- ruthenium in cobalt at 600 K: ML-r²SCAN GB segregation free energy -0.2 eV
- Nb in Al at 550 K: ML-r²SCAN GB segregation free energy -0.4 eV
- Ca in Mo at 500 K: ML-r²SCAN GB segregation free energy -1.5 eV
- bismuth in cobalt at 650 K: ML-r²SCAN GB segregation free energy -1.1 eV
- magnesium in titanium at 450 K: ML-r²SCAN GB segregation free energy -0.2 eV
- N in Au at 850 K: ML-r²SCAN GB segregation free energy -0.3 eV
- oxygen in silver at 450 K: ML-r²SCAN GB segregation free energy -0.4 eV
- N in Cu at 700 K: ML-r²SCAN GB segregation free energy -0.6 eV
- chromium in tungsten at 500 K: ML-r²SCAN GB segregation free energy -0.6 eV
- bromine in platinum at 900 K: ML-r²SCAN GB segregation free energy -0.9 eV
- antimony in gold at 900 K: ML-r²SCAN GB segregation free energy -0.3 eV
- chlorine in silver at 700 K: ML-r²SCAN GB segregation free energy -0.5 eV
- selenium in nickel at 500 K: ML-r²SCAN GB segregation free energy -0.9 eV
- germanium in cobalt at 400 K: ML-r²SCAN GB segregation free energy -0.3 eV
- tin in cobalt at 750 K: ML-r²SCAN GB segregation free energy -0.6 eV
- thallium in aluminum at 750 K: ML-r²SCAN GB segregation free energy -0.7 eV
- ruthenium in palladium at 900 K: ML-r²SCAN GB segregation free energy -0.2 eV
- molybdenum in palladium at 400 K: ML-r²SCAN GB segregation free energy -0.2 eV
- Be in Rh at 500 K: ML-r²SCAN GB segregation free energy -0.6 eV
- niobium in aluminum at 400 K: ML-r²SCAN GB segregation free energy -0.4 eV
- aluminum in molybdenum at 550 K: ML-r²SCAN GB segregation free energy -0.2 eV
- hydrogen in copper at 800 K: ML-r²SCAN GB segregation free energy -0.2 eV
- iodine in gold at 600 K: ML-r²SCAN GB segregation free energy -0.7 eV
- Zr in an hcp Co matrix (T = 800 K): ML-r²SCAN GB segregation free energy -0.9 eV
- F in an hcp Co matrix (T = 750 K): ML-r²SCAN GB segregation free energy -1.1 eV
- antimony in cobalt at 550 K: ML-r²SCAN GB segregation free energy -0.7 eV
- Hf in Ni at 600 K: ML-r²SCAN GB segregation free energy -0.9 eV
- indium in tantalum at 800 K: ML-r²SCAN GB segregation free energy -0.3 eV
- boron in gold at 600 K: ML-r²SCAN GB segregation free energy -0.2 eV
- chromium in cobalt at 800 K: ML-r²SCAN GB segregation free energy -0.2 eV
- yttrium in titanium at 600 K: ML-r²SCAN GB segregation free energy -0.3 eV
- calcium in titanium at 850 K: ML-r²SCAN GB segregation free energy -0.3 eV